# Neural-network predictions for possibly hypothetical materials (not calculations)

monoclinic Cs3Al3OSe4S in P21/c, no. 14 by ML-r2SCAN shifted to the HSE06 gap => RI at 589 nm (along c) 2.0
rhombohedral Pd12Au6Sb in R-3, no. 148 by ML-r2SCAN meta-GGA => RMS Fermi velocity 3.8 ×10⁵ m/s
SnO2(110) (P42/mnm) contacted by CoGa3(100) (P42/mnm) by ML-r2SCAN+rVV10 with HSE06 band edges (remark: this method failed a lab check) => Schottky barrier to the valence band 3.1 eV
Sr2Ni4AsP3 in Amm2 by ML-r2SCAN meta-GGA => normalized volume derivative of the magnetic moment, (V/M)(dM/dV) 3.4
trigonal Sr3B3TaSi2O14 in P321, no. 150 by ML-r2SCAN meta-GGA => maximum effective transverse piezoelectric coefficient e_31,f 0.5 C m⁻²
AlNbO4 in C2/m, at 300 K by ML-r2SCAN+U => c-axis lattice thermal conductivity 14 W m⁻¹ K⁻¹
Ni3Si(100) (Pm-3m) on a TiIr3(100) (Pm-3m) substrate by ML-r2SCAN+rVV10 => contact potential -0.1 eV
tetragonal LiAl3Ga2Cu4 in P4/mmm, no. 123 by ML-r2SCAN+rVV10 => Young's modulus 130 GPa